Calculated results with some random noise added

At the approximate HSE06 level, the nearest-neighbour pair of an extra N atom between lattice sites and In substituting for Ga in wurtzite GaN (P63mc) shows a ε(+1/0) above the valence band maximum of 2.31 eV.
According to approximate HSE06, the Lu_Hf-Si_Hf pair in monoclinic HfO2 has a location of ε(0/-1) above the valence band edge of 1.7 eV.